These calculated values have been blurred a little, so none is exact

When v_Hf-mediated Nb_Hf diffusion in monoclinic hafnium oxide (triply negative) is calculated with approximate r2SCAN, the Em along [0 0 1] is 3.19 eV.
When S diffusing interstitially in zinc-blende cadmium telluride (net charge 0) is calculated with approximate HSE06 (remark: The final single points moved r2SCAN's barrier by +0.14 eV, so it depends on the k-points, or on which electronic state a run finds), the 3D migration energy barrier Em is 0.25 eV.